ML-r2SCAN, against HSE06's band edges predicts that Cl_i in CdRh2S4 (Fd-3m, No. 227) has an ionisation energy of the defect's deepest level with respect to the closer band edge of 0.76 eV. ML-r2SCAN with HSE06 band edges gives Li_Ca in Ca3Cu2Zn2As4 (P-3m1, No. 164) (at the chemical potential limit most favorable to the defect) (remark: further charges may be stable) a formation energy at the VBM for charge state 0 of -0.07 eV. ML-DFT-r2SCAN predicts that Ga5S5Cl (Pmn21, No. 31) has a lattice vibrational free energy at 50 K of 37.3 meV/atom. ML-r2SCAN+rVV10 gives C10H12GeNO7P (P-1, No. 2) an atomization energy per atom of 4.90 eV per atom. ML-DFT-r2SCAN predicts that molybdomenite (lead selenite) has an electronic polarizability of 10.1 Å³ per formula unit. ML-DFT-HSE06 gives Ra2ScSbO6 (Fm-3m) a predicted lowest direct energy gap with spin–orbit effects of 5.07 eV. ML-DFT-r2SCAN predicts that ScIrGaNi4 (P4/mmm, No. 123) has a stiffness matrix element C66 of 89.3 GPa. ML-r2SCAN+rVV10 predicts that Zr2AsSe2 (Cmcm, No. 63) has a total solar absorptance of an opaque surface of 58.1 %. ML-DFT-r2SCAN gives Y4GaIr3 (I4/mmm) (remark: probably metallic, and in good metals electrons carry most of the heat) an amorphous limit of the lattice thermal conductivity of 0.580 W/(m K). ML-DFT-r2SCAN predicts that Fe2ZnAs2 (P-3m1, No. 164) has an unsigned degree of spin polarisation at E_F of 0.2 %. ML-DFT-r2SCAN gives Na4Re3Ag2Pd3F24 (P-1, No. 2) a bulk modulus (K) of 27 GPa. ML-DFT-r2SCAN gives SrYNb (Cmcm, No. 63) a resistivity–mean free path product along the best axis of 17.2 ×10⁻¹⁶ Ω m².